Surrogate-model predictions

{"formula": "TiO2", "case": "Fe(i) in charge state +4, anatase", "xc": "surrogate r2SCAN", "long-range migration barrier [eV]": 1.04}